Machine-learning estimates, not calculations

{"formula": "Ni(001)/LaGaO3(120)", "xc": "ML-r²SCAN+rVV10", "remark": "this method failed a lab check: a work of adhesion's change between two substrates", "interface separation energy [J/m2]": 1.81}
{"formula": "Ca4As2O(001)/Te2SO7(110)", "xc": "ML-r²SCAN+rVV10", "work of separation per unit area [J/m2]": 1.2}
{"formula": "tetragonal ZrO2(100)/SrTe(100)", "xc": "ML-r²SCAN+rVV10", "work of separation per unit area [J/m2]": 0.55}
{"formula": "Pnnm PtGe2(101) on I4/mmm MoSi2(001)", "xc": "ML-r²SCAN+rVV10", "work of separation per unit area [J/m2]": 2.52}
{"formula": "LaPb3(111)/Na(111)", "xc": "ML-r²SCAN+rVV10", "work of separation per unit area [J/m2]": 0.78}
{"formula": "AlP(110)/ZnRh2O4(111)", "xc": "ML-r²SCAN+rVV10", "work of separation per unit area [J/m2]": 1.89}
{"formula": "Au(111)/CuAu(001)", "xc": "ML-r²SCAN+rVV10", "work of separation per unit area [J/m2]": 3.03}
{"formula": "Ge(100)/TlInS2(0001)", "xc": "ML-r²SCAN+rVV10", "work of separation per unit area [J/m2]": 0.61}
{"formula": "PtCoO2(0001)/CaCO3(10-11)", "xc": "ML-r²SCAN+rVV10", "remark": "this method failed a lab check: work of separation", "work of separation per unit area [J/m2]": 1.54}
{"formula": "CoAl(110)/Cu3TaTe4(100)", "xc": "ML-r²SCAN+rVV10", "remark": "this method failed a lab check: work of separation", "work of separation per unit area [J/m2]": 1.14}
{"formula": "β-MoTe2(001)/GdVO4(100)", "xc": "ML-r²SCAN+rVV10", "remark": "this method failed a lab check: work of separation", "work of separation per unit area [J/m2]": 0.34}
{"formula": "CuAu(101)/V-terminated V3Si(001)", "xc": "ML-r²SCAN+rVV10", "remark": "this method has passed no lab check, and failed one on pairs that react", "interface separation energy [J/m2]": 3.15}
{"formula": "Li2Te(110)/LuN(100)", "xc": "ML-r²SCAN+rVV10", "work of separation per unit area [J/m2]": 0.58}
{"formula": "P63/mcm Sc5Ge3(0001) on Fm-3m AgBr(100)", "xc": "ML-r²SCAN+rVV10", "remark": "this method failed a lab check: work of separation", "work of separation per unit area [J/m2]": 2.03}
{"formula": "SrGa4(101)/Al(110)", "xc": "ML-r²SCAN+rVV10", "work of separation per unit area [J/m2]": 1.52}
{"formula": "RuAl(110)/ZnO(11−20)", "xc": "ML-r²SCAN+rVV10", "remark": "this method failed a lab check: a work of adhesion's change between two substrates", "interface separation energy [J/m2]": 1.79}
{"formula": "Hf(0001)/Sr2Nb5O9(001)", "xc": "ML-r²SCAN+rVV10", "work of separation per unit area [J/m2]": 2.52}
{"formula": "cubic C(110)/TmNiSb(110)", "xc": "ML-r²SCAN+rVV10", "work of separation per unit area [J/m2]": 3.12}
{"formula": "Zr(0001)/Y2Si2O7(111)", "xc": "ML-r²SCAN+rVV10", "remark": "this method failed a lab check: a work of adhesion's change between two substrates", "interface separation energy [J/m2]": 1.7}
{"formula": "SrCu2O2(101)/CuBSe2(101)", "xc": "ML-r²SCAN+rVV10", "work of separation per unit area [J/m2]": 1.34}
{"formula": "NiAl(110)/CsPbF3(110)", "xc": "ML-r²SCAN+rVV10", "remark": "this method failed a lab check: work of separation", "work of separation per unit area [J/m2]": 0.83}
{"formula": "ZnSnF6(01-12)/ZnGeN2(010)", "xc": "ML-r²SCAN+rVV10", "work of separation per unit area [J/m2]": 1.44}
{"formula": "PbSe(100)/BiOF(001)", "xc": "ML-r²SCAN+rVV10", "work of separation per unit area [J/m2]": 0.41}
{"formula": "Ti2N(110)/Hf2S(0001)", "xc": "ML-r²SCAN+rVV10", "work of separation per unit area [J/m2]": 3.73}
{"formula": "I-42d MgSiAs2(001) on I-42m Cu2CdSiTe4(001)", "xc": "ML-r²SCAN+rVV10", "work of separation per unit area [J/m2]": 0.75}
{"formula": "Ti2C(110)/NaO(10-10)", "xc": "ML-r²SCAN+rVV10", "remark": "this method failed a lab check: work of separation", "work of separation per unit area [J/m2]": 3.31}
{"formula": "ZrH2(101)/TaS3(10-1)", "xc": "ML-r²SCAN+rVV10", "work of separation per unit area [J/m2]": 1.07}
{"formula": "In(101)/Co2AlSi2(0001)", "xc": "ML-r²SCAN+rVV10", "work of separation per unit area [J/m2]": 1.54}
{"formula": "Si(111)/KNdTe2(0001)", "xc": "ML-r²SCAN+rVV10", "work of separation per unit area [J/m2]": 0.39}
{"formula": "TiSi2(010) [Fddd]/ZnGeO3(0001)", "xc": "ML-r²SCAN+rVV10", "remark": "this method failed a lab check: work of separation", "work of separation per unit area [J/m2]": 1.34}
{"formula": "AlB2(0001)/RuAl2(001)", "xc": "ML-r²SCAN+rVV10", "remark": "this method failed a lab check: work of separation", "work of separation per unit area [J/m2]": 3.14}
{"formula": "Cmcm BaPd(111) on P-3m1 Pr2O2Se(01-11)", "xc": "ML-r²SCAN+rVV10", "remark": "this method failed a lab check: work of separation", "work of separation per unit area [J/m2]": 0.82}